All values below are estimates from a machine-learned model of what the named method would give, not calculations or measurements. Some random noise has been added.

Density functional theory with ML-r2SCAN+rVV10 puts the relaxed separation energy per unit area for the interface between Nb(110) and rock salt-type NaCl(110) containing 8.4 nitrogen atoms per square nanometre (remark: this method failed a lab check: a work of adhesion's change between two substrates) at about 0.8 J/m².
This section concerns the beryllium-on-Si substitution at the interface between TiCu (relaxed from COD 1524654) and Si(001) (remark: an idealized interface), whose solute segregation energy (energy with the dopant at its preferred interface site less that with it in the semiconductor) in ML-r2SCAN meta-GGA is -2.1 eV.
Modelling the TiN(001)/fluorite-type CaF2(110) junction incorporating nitrogen at a dose of 6.0e14 cm^-2 (remark: not checked against measurements) with ML-r2SCAN meta-GGA, one finds that the work of separation (relaxed separated slabs minus the joined interface, per unit area, with the impurity on its preferred side) is 0.56 J/m².
In the ML-r2SCAN meta-GGA description of the NiAl(110)/rock salt-type TiC(110) interface with sulfur at 0.14 monolayer coverage (remark: not checked against measurements), the work of separation after relaxation is 2.3 J/m².
The ML-r2SCAN meta-GGA value of the segregation energy per atom (most stable interface position minus a position inside the semiconductor) for an interstitial tungsten atom at the buried interface of Er-covered Si(110) (remark: an idealized interface) is about -1.9 eV.
The predicted association energy (energy cost of separating the pair) for neutral pair from neutral constituents for the C_O–V_O pair in rhombohedral LaAlO3, using ML-HSE06 hybrid DFT, is 3.79 eV.
If ML-r2SCAN+rVV10 is used for Nb(110)/orthorhombic perovskite-type LaScO3(010) with carbon at 1/3 monolayer coverage between film and substrate (remark: this method failed a lab check: a work of adhesion's change between two substrates), the resulting interfacial work of separation (both surfaces relaxed, impurity retained by the one that binds it more strongly) is about 3.20 J/m².
The binding energy (positive if they attract) (between neutral defects) that ML-HSE06 hybrid DFT assigns to the (Be(Ge)–Ni(i)) defect complex in zinc-blende SiGe (No. 216, modeled as an ordered alloy) is 1.8 eV.
Note that the ML-r2SCAN+rVV10 relaxed interfacial work of separation for an overlayer of Sb(0001) on FeB-type TiSi(210) with hydrogen at a coverage of 1.78 ML at the buried interface (remark: this method has passed no lab check, and failed one on pairs that react) is 0.7 J/m².
Here the pair binding energy (neutral pair from neutral constituents, energy released on pairing) for rhenium at the strontium position adjacent to interstitial tantalum (Re$_\text{Sr}$–Ta$_\text{i}$) in antiferrodistortive strontium titanium oxide is given by ML-HSE06 hybrid DFT as 5.6 eV.
The predicted interface segregation energy (referenced to the dopant inside the semiconductor, negative if the best interface site attracts it) for substitutional tin at the Si(111) face beneath a layer of WGe2 (remark: an idealized interface), using ML-r2SCAN meta-GGA, is -0.2 eV.
Entry for the (Fe_Zn–S_i) defect complex in wurtzite zinc oxide (P63mc): ML-HSE06 hybrid DFT binding energy of the complex for neutral defects (positive = bound) = 2.70 eV.
In this work, the work of separation for Ce(001) in contact with anti-CdI2-type Ta2C(01-11) across an interface containing hydrogen at 8.6 atoms per nm² (remark: this method has passed no lab check, and failed one on pairs that react) at the ML-r2SCAN+rVV10 level is 2.8 J/m².
The ML-HSE06 hybrid DFT functional places the attachment energy (one extra neutral interstitial joining a neutral cluster, positive if bound) for the Mo_i defect bound to a vacant site bordered by one P in substitutional positions in diamond-cubic Ge (Fd-3m) at 3.9 eV.
Within ML-HSE06 hybrid DFT, the binding energy E_b (neutral defects, isolated defects minus complex) for the gold–scandium complex (Au(i)–Sc(Ga)) in gallium monoarsenide comes to 0.8 eV.
